Estimated by a model fitted to DFT

ML-estimated DFT-r2SCAN gives Te_i diffusion in SrTiO3 (STO) (space group I4/mcm) (tetragonal, +2 charge state) a migration barrier of 1.41 eV.
estimated DFT-r2SCAN predicts that Pt migration by the interstitial mechanism in Ga2O3 (space group C2/m) (β-phase, charge +4) has a migration barrier of 1.38 eV.
ML-DFT-r2SCAN predicts that Si_i diffusion in ZrO2 (zirconium dioxide) (space group P42/nmc) (tetragonal, neutral) has a migration barrier of 1.32 eV.
ML-estimated DFT-r2SCAN predicts that Cd_i diffusion in SiC (silicon carbide) (space group F-43m) (3C, neutral) has a migration barrier of 1.39 eV.
surrogate DFT-r2SCAN gives vacancy-mediated arsenic diffusion on the oxygen sublattice in SiO2 (silicon dioxide) (space group P3221) (α-quartz, +1 charge state) a migration barrier of 3.91 eV.
ML-estimated DFT-r2SCAN gives vacancy-mediated rhenium diffusion on the tungsten sublattice in W (tungsten) a migration barrier of 2.05 eV.
ML-estimated DFT-HSE06 predicts that As_i diffusion in WSe2 (tungsten diselenide) (space group P63/mmc) (bulk 2H, -1 charge state) has a migration barrier of 1.1 eV.
ML-DFT-r2SCAN gives Sb_i diffusion in YOF (yttrium oxyfluoride) (space group R-3m) (rhombohedral, +3 charge state) a migration barrier of 2.08 eV.
estimated DFT-r2SCAN gives Be_i diffusion in LiTaO3 (lithium tantalate) (space group R3c) (rhombohedral, +2 charge state) a migration barrier of 0.95 eV.
ML-estimated DFT-r2SCAN gives vacancy-mediated cadmium diffusion on the cobalt sublattice in CoSi2 (cobalt disilicide) (space group Fm-3m) (fluorite-type) a migration barrier of 2.8 eV.
ML-DFT-HSE06 gives Nb migration by the interstitial mechanism in ZrSiO4 (space group I41/amd) (zircon-type, charge +5) a migration barrier of 1.09 eV.
ML-DFT-r2SCAN predicts that vacancy-mediated barium diffusion on the aluminum sublattice in Al2O3 (aluminum oxide) (space group R-3c) (corundum, -4 charge state) has a migration barrier of 2.75 eV.
surrogate DFT-r2SCAN gives vacancy-mediated tungsten diffusion on the indium sublattice in InP (indium(III) phosphide) (-2 charge state) a migration barrier of 2.19 eV.
estimated DFT-r2SCAN gives vacancy-mediated copper diffusion on the tin sublattice in SnO2 (stannic oxide) (space group P42/mnm) (rutile, -6 charge state) a migration barrier of 1.95 eV.
ML-estimated DFT-r2SCAN predicts that F migration by the vacancy mechanism in Rh (space group Fm-3m) (fcc, on Rh's site, paired with a vacancy of Rh) has a migration barrier of 1.16 eV.
ML-estimated DFT-r2SCAN gives Cd_i diffusion in WS2 (tungsten disulphide) (space group P63/mmc) (bulk 2H, neutral) a migration barrier of 1.09 eV.
ML-predicted DFT-r2SCAN gives N_i diffusion in LaAlO3 (LAO) (space group R-3c) (rhombohedral, -3 charge state) a migration barrier of 1.66 eV.
ML-DFT-r2SCAN gives As_i diffusion in GaP (gallium(III) phosphide) (+2 charge state) a migration barrier of 0.88 eV.
estimated DFT-HSE06 gives Sn migration by the interstitial mechanism in Cu2O (space group Pn-3m) (cuprite, charge 0) a migration barrier of 0.54 eV.